# Learned estimates of DFT results for materials that may not exist

ML-DFT-r2SCAN gives YCu2 on β-Ga2O3(100) an interface energy of -3.53 J/m².

ML-DFT-r2SCAN gives the ZnS (110)–IrSi interface an interface energy of 1.74 J/m².

ML-DFT-r2SCAN gives the InAlP₂ (001)–CrB interface an interface energy of 1.90 J/m².

ML-DFT-r2SCAN predicts that the ZnSe (001)–IrSn₂ interface has an interface energy of 0.96 J/m².